Estimates only: a machine-learned model predicted what each named method would give, and no value below is a calculation or measurement. Some random noise has been added.

System: an interstitial hydrogen atom at the interface between BeAu (relaxed from COD 1510595) and Si (111) (remark: an idealized interface); functional: surrogate r2SCAN; segregation energy: -0.5 eV.
This section concerns the Pt (111)/TiSi-terminated Ti5Si3 (0001) stack with titanium at an areal density of 10.5 nm^-2 between the layers (remark: this method has passed no lab check, and failed one on pairs that react), whose relaxed work of separation in surrogate r2SCAN+rVV10 is about 3.99 J/m².
For one nickel atom in an interstitial position at the interface of SiGe (001) with an overlayer of LaSi2 (remark: an idealized interface), surrogate r2SCAN gives the segregation energy per atom (most stable interface position minus a position inside the semiconductor) as -2.20 eV.
The entry for a P–O defect pair (PGe–OSi) in zincblende Si0.5Ge0.5 (alloy in an ordered configuration) records the surrogate HSE06 association energy (neutral defects, positive if bound) as about 1.00 eV.
The short answer is that the surrogate HSE06 E_bind (neutral defects, > 0 is attractive) for Hf on Ti's site next to interstitial Zn in rutile TiO2 (P42/mnm) is 0.60 eV.
What does surrogate HSE06 give for the incremental interstitial binding energy of the dopant-decorated vacancy NV in silicon with an interstitial hydrogen atom attached (remark: all defects neutral)? 2.96 eV.
At the surrogate r2SCAN level, the energy of segregation (dopant at the optimal interface site minus dopant in the semiconductor) for a single titanium interstitial at an interface site in the Hf4CuSi4 (relaxed from COD 7213544)/SiGe (110) stack (remark: an idealized interface) is -2.5 eV.
[surrogate r2SCAN] The interfacial segregation energy (energy at the preferred interface site, taking the semiconductor interior as zero) for tin at a site normally held by Si where a-Y0.8Sr0.2O1.4 meets Si (001) (remark: an idealized interface; a learned potential made the glass) is -0.35 eV.
Note that the surrogate HSE06 binding energy of the added interstitial for scandium at an interstitial site added to a single In3V defect in diamond cubic Si (Fd-3m) (remark: all defects neutral) is 1.71 eV.
Entry for a vacant site bordered by three Bi in substitutional positions in diamond cubic Si (Fd-3m) after capturing a single aluminum interstitial: surrogate HSE06 sequential binding energy (energy with which the preformed neutral cluster holds one further neutral interstitial) = 2.4 eV.
For a system consisting of the Ag (111)/VSi2 (11-21) interface after the addition of oxygen at a dose of 5.7e14 cm^-2 (remark: this method has passed no lab check, and failed one on pairs that react), the surrogate r2SCAN+rVV10 film-substrate work of separation (including relaxation, with the impurity remaining on the surface where it is more stable) is 0.8 J/m².
Turning to the Rh (111)/PtCoO2 (11-20) boundary decorated with magnesium at an areal density of 10.4 nm^-2 (remark: not checked against measurements), the surrogate r2SCAN relaxed adhesion energy (work per area to split the interface, minimized over which surface keeps the impurity) amounts to 2.6 J/m².
For Au (111) on TiN (110) with chlorine at 3/4 monolayer coverage where the two meet (remark: not checked against measurements), we find the surrogate r2SCAN relaxed work of separation (cost per unit area of detaching the film, with the impurity on the more favourable face) to be 0.5 J/m².
